Machine-learning estimates (not simulated directly).

We ran ML-r2SCAN+U on ZnHfSb6S3O21 (P-3m1) (T/K = 300) and found that its median free path (heat carriers) is 8.4 nm.